Machine-learning estimates, not calculations

formula & theory & remark & work of separation per unit area [J/m²] \\
\hline
F-43m NiMnSb(110) on R-3m Sb2Te2Se(0001) & ML-r2SCAN+rVV10 & this method failed a lab check: work of separation & 0.7 \\
CsCl-type SmRh (100)/hexagonal TlInS$_2$ (10$\bar{1}$0) & ML-r2SCAN+rVV10 & this method failed a lab check: work of separation & 2.2 \\